Machine-learning estimates for real and hypothetical materials.

| Formula | Space group | Functional | Unscreened intraband plasma energy [eV] |
|---|---|---|---|
| CaCuGe | #14 | ML-r2SCAN | 2.33 |